{"compound": "Be1 Ca1 S2", "space_group": "R3̄m", "system": "T/K = 300", "method": "ML-r2SCAN", "lattice thermal conductivity κ_pure of isotopically pure material [W/m·K]": 10.5}
{"compound": "Al1 Mg1 Rh1 Zr1", "space_group": "F4̄3m", "system": "T/K = 300", "method": "ML-r2SCAN", "lattice thermal conductivity κ_pure of isotopically pure material [W/m·K]": 8.8}
{"compound": "Li1 O3 Pu1", "space_group": "R3c", "system": "T/K = 300", "method": "ML-r2SCAN", "lattice thermal conductivity κ_pure of isotopically pure material [W/m·K]": 6.0}
{"compound": "Cd4 Se5 Zn1", "space_group": "R3m", "method": "ML-r2SCAN", "average lattice thermal conductivity κL at room temperature without isotope scattering (Boltzmann transport equation, r2SCAN) [W/m·K]": 4.6}
{"compound": "Bi2 Mg1 Na2 Nb4 O15", "space_group": "Cmc2₁", "method": "ML-r2SCAN", "average lattice thermal conductivity κL at room temperature without isotope scattering (Boltzmann transport equation, r2SCAN) [W/m·K]": 1.42}
{"compound": "Ca3 In2 Sb4", "space_group": "Pnnm", "method": "ML-r2SCAN+D4", "average lattice thermal conductivity κL at room temperature without isotope scattering (Boltzmann transport equation, r2SCAN) [W/m·K]": 1.26}
{"compound": "Ca1 Cd1 Se2", "space_group": "P2/m", "system": "temperature: 300", "method": "ML-r2SCAN+D4", "average lattice thermal conductivity κL at room temperature without isotope scattering (Boltzmann transport equation, r2SCAN) [W/m·K]": 2.05}
{"compound": "Ba7 Cl2 H12", "space_group": "P6̄", "system": "T/K = 300", "method": "ML-r2SCAN", "lattice thermal conductivity κ_pure of isotopically pure material [W/m·K]": 3.5}
{"compound": "La1 N2 S1 Ta1", "space_group": "P4mm", "method": "ML-r2SCAN+rVV10", "average lattice thermal conductivity κL at room temperature without isotope scattering (Boltzmann transport equation, r2SCAN) [W/m·K]": 12.7}
{"compound": "CaAl2Se4", "space_group": "I-42m", "system": "at 300 K", "method": "ML-r2SCAN+rVV10", "lattice thermal conductivity κ_pure of isotopically pure material [W/m·K]": 2.97}
{"compound": "Al4 O7 Ra1", "space_group": "Pnma", "method": "ML-r2SCAN", "average lattice thermal conductivity κL at room temperature without isotope scattering (Boltzmann transport equation, r2SCAN) [W/m·K]": 2.01}
{"compound": "FrNaSb", "space_group": "Pnma", "method": "ML-r2SCAN+rVV10", "average lattice thermal conductivity κL at room temperature without isotope scattering (Boltzmann transport equation, r2SCAN) [W/m·K]": 0.53}
{"compound": "Fe1 P2 Se4", "space_group": "Pnma", "system": "T/K = 300", "method": "ML-r2SCAN", "lattice thermal conductivity κ_pure of isotopically pure material [W/m·K]": 1.67}
{"compound": "Cd1 Ra2 Se3", "space_group": "Cmc2₁", "system": "temperature: 300", "method": "ML-r2SCAN", "average lattice thermal conductivity κL at room temperature without isotope scattering (Boltzmann transport equation, r2SCAN) [W/m·K]": 1.04}
{"compound": "NaPb2IO6", "space_group": "Fm-3m", "system": "temperature: 300", "method": "ML-r2SCAN", "average lattice thermal conductivity κL at room temperature without isotope scattering (Boltzmann transport equation, r2SCAN) [W/m·K]": 1.16}
{"compound": "Br1 Cl2 K6 O3 Rb3", "space_group": "P1̄", "system": "T/K = 300", "method": "ML-r2SCAN", "lattice thermal conductivity κ_pure of isotopically pure material [W/m·K]": 0.55}
{"compound": "NaGaS2", "space_group": "C2/c", "method": "ML-r2SCAN", "average lattice thermal conductivity κL at room temperature without isotope scattering (Boltzmann transport equation, r2SCAN) [W/m·K]": 1.37}
{"compound": "Al1 Cr1 Cu1 F11 Fe1", "space_group": "Cmce", "system": "T/K = 300", "method": "ML-r2SCAN+U", "lattice thermal conductivity κ_pure of isotopically pure material [W/m·K]": 3.8}
{"compound": "Ge2 N6 Si1 Zn2", "space_group": "P2", "system": "T/K = 300", "method": "ML-r2SCAN", "lattice thermal conductivity κ_pure of isotopically pure material [W/m·K]": 38}
{"compound": "BaPb3Se4", "space_group": "Cmmm", "method": "ML-r2SCAN+rVV10", "average lattice thermal conductivity κL at room temperature without isotope scattering (Boltzmann transport equation, r2SCAN) [W/m·K]": 1.12}
{"compound": "TbCrO₃ (terbium chromite)", "space_group": "P1̄", "system": "T/K = 300", "method": "ML-r2SCAN+U", "lattice thermal conductivity κ_pure of isotopically pure material [W/m·K]": 7.7}
{"compound": "F6 Ni1 Sn1", "space_group": "R3̄", "system": "T/K = 300", "method": "ML-r2SCAN", "lattice thermal conductivity κ_pure of isotopically pure material [W/m·K]": 7.6}
{"compound": "LaSmSiO5", "space_group": "R3", "system": "at 300 K", "method": "ML-r2SCAN", "lattice thermal conductivity κ_pure of isotopically pure material [W/m·K]": 2.05}
{"compound": "Cu₂ZnSiSe₄ (copper zinc silicon selenide)", "space_group": "P2₁2₁2₁", "system": "T/K = 300", "method": "ML-r2SCAN", "lattice thermal conductivity κ_pure of isotopically pure material [W/m·K]": 3.7}
{"compound": "Fe1 Gd4 O1 S6", "space_group": "C2/c", "system": "T/K = 300", "method": "ML-r2SCAN", "lattice thermal conductivity κ_pure of isotopically pure material [W/m·K]": 0.91}
{"compound": "O8 Pd3 Sr2", "space_group": "R3̄m", "system": "T/K = 300", "method": "ML-r2SCAN", "lattice thermal conductivity κ_pure of isotopically pure material [W/m·K]": 19.9}
{"compound": "Ba1 Cu1 O5 Sc2", "space_group": "Pnma", "system": "T/K = 300", "method": "ML-r2SCAN", "lattice thermal conductivity κ_pure of isotopically pure material [W/m·K]": 4.6}
{"compound": "Y3Ga3H2O10", "space_group": "P23", "system": "temperature: 300", "method": "ML-r2SCAN", "average lattice thermal conductivity κL at room temperature without isotope scattering (Boltzmann transport equation, r2SCAN) [W/m·K]": 1.96}
{"compound": "Ba1 Bi1 Rb1", "space_group": "P6̄2m", "method": "ML-r2SCAN+rVV10", "average lattice thermal conductivity κL at room temperature without isotope scattering (Boltzmann transport equation, r2SCAN) [W/m·K]": 0.74}
{"compound": "O2 Pd1 Sr1", "space_group": "Cmc2₁", "system": "T/K = 300", "method": "ML-r2SCAN", "lattice thermal conductivity κ_pure of isotopically pure material [W/m·K]": 9.5}
{"compound": "Al7 Ga1 N16 Sr12", "space_group": "Pnna", "method": "ML-r2SCAN", "average lattice thermal conductivity κL at room temperature without isotope scattering (Boltzmann transport equation, r2SCAN) [W/m·K]": 2.56}
{"compound": "Al1 Se1 Si1", "space_group": "P2₁/m", "system": "T/K = 300", "method": "ML-r2SCAN+rVV10", "lattice thermal conductivity κ_pure of isotopically pure material [W/m·K]": 21.1}